None of the values below was calculated or measured; each is a machine-learned estimate of what the named method would yield. Some random noise has been added.

Method: estimated HSE06; property: binding energy (cost of moving the two defects far apart, all species neutral); structure: a defect pair in 3C-SiC with Au at a site normally held by Si next to the Li interstitial; value: 2.5 eV.
What does estimated HSE06 give for the pair binding energy (neutral charge states, negative if unbound) of one Na atom in an interstitial position directly beside Cl at a site normally held by O in litharge-type SnO? about 1.15 eV.
For hafnon, HfSiO4 with the V_Si defect sitting right next to substitutional W on the Hf site, the complex binding energy (sum of the two neutral formation energies minus that of the neutral pair) expected from estimated HSE06 is about 3.5 eV.
The estimated HSE06 prediction for the complex binding energy (sum of the two neutral formation energies minus that of the neutral pair) of the Mn adatom directly beside Na substituting for Te in monolayer MoTe2 is 1.5 eV.
For a complex of a single As vacancy and the Ca-on-B substitution at nearest-neighbour separation in BAs, the estimated HSE06 pair dissociation energy (energy needed to split the neutral pair into isolated neutral defects) is 3.9 eV.
